Rough figures, taken from calculations and perturbed at random

{"compound": "monoclinic HfO2", "space_group": "P21/c", "system": "(Mg_{Hf} + H_{i}) complex", "method": "approximate HSE", "binding energy of the complex (positive if bound) for Mg_{Hf}^2- + H_{i}^+ → (Mg_{Hf}-H_{i})^- [eV]": 0.92}
{"compound": "β-Ga2O3", "space_group": "C2/m", "system": "Ge on Ga's site next to Ti on Ga's site", "method": "approximate HSE", "binding energy of the complex (positive if bound) for Ge_{Ga}^+ + Ti_{Ga}^+ → (Ge_{Ga}-Ti_{Ga})^2+ [eV]": -0.32}
{"compound": "4H-SiC", "space_group": "P63mc", "system": "(Cl_{C} + Si_{C}) complex", "method": "approximate HSE", "binding energy of the complex (positive if bound) for Cl_{C}^- + Si_{C}^0 → (Cl_{C}-Si_{C})^- [eV]": -0.09}
{"compound": "ZB GaAs", "system": "(Ga_{As} + S_{As}) complex", "method": "approximate HSE", "binding energy of the complex (positive if bound) for Fermi energy at the valence band edge [eV]": 0.39}